Estimates for ideal, clean interfaces

Calculations on Dy(10-10)/Ti2GaN(10-11) with surrogate r²SCAN+rVV10 yield an ideal work of separation (W_sep) of 2.71 J m-2.
With surrogate r²SCAN+rVV10, we obtain for PbI2(0001)/RbDyS2(11-20) an ideal work of separation (W_sep) of 0.27 J m-2.
Calculations on the W-terminated W2B(001) (CuAl2 type)–Cu(111) interface with surrogate r²SCAN+rVV10 (remark: this method has passed no lab check, and failed one on pairs that react) yield a separation work of 4.38 J m-2.
With surrogate r²SCAN+rVV10, we obtain for TmAu(111)/TaN(10-10) [P-62m] an ideal work of separation (W_sep) of 3.59 J m-2.
Calculations on F-43m VFeSb(100) on P4/nmm AgLaOS(102) with surrogate r²SCAN+rVV10 yield an ideal work of separation (W_sep) of 1.95 J m-2.
With surrogate r²SCAN+rVV10, we obtain for K2Se(110)/wurtzite CuI(11-20) an ideal work of separation (W_sep) of 0.4 J m-2.
Calculations on ScRh3(100)/Mo3Ge(100) with surrogate r²SCAN+rVV10 yield an ideal work of separation (W_sep) of 5.31 J m-2.
Calculations on tetragonal YSi2(001)/Ti2AlC(0001) with surrogate r²SCAN+rVV10 yield an ideal work of separation (W_sep) of 3.74 J m-2.
With surrogate r²SCAN+rVV10, we obtain for cubic CdSe(110)/Rb2TeCl6(110) an ideal work of separation (W_sep) of 0.19 J m-2.
Calculations on LaZn(110)/PbClF(001) with surrogate r²SCAN+rVV10 (remark: this method failed a lab check: work of separation) yield an ideal work of separation (W_sep) of 0.92 J m-2.
Calculations on P42/mnm RuO2(101) on P63/mmc Sr(10-10) with surrogate r²SCAN+rVV10 yield an ideal work of separation (W_sep) of 3.09 J m-2.
Calculations on Fd-3m HfMo2(111) on R-3m Bi2Se3(0001) with surrogate r²SCAN+rVV10 (remark: this method failed a lab check: work of separation) yield an ideal work of separation (W_sep) of 2.7 J m-2.